Machine-learning estimates, not calculations

## monoclinic HfO<sub>2</sub> in P2<sub>1</sub>/c, no. 14, V<sub>O</sub>-Hf<sub>i</sub> associate
estimated hybrid DFT (HSE06) results
binding energy E<sub>b</sub> (energy released on pairing) for neutral defects: 2.12 eV